A fitted model's guesses for real and hypothetical materials:

RhPb contact to 3C-SiC(100) by ML-r2SCAN with HSE06 band edges (remark: this method failed a lab check) → n-type barrier height 0.76 eV
Ta2Co contact to O-terminated diamond(111) by ML-r2SCAN with HSE06 band edges (remark: this method failed a lab check) → n-type barrier height 3.12 eV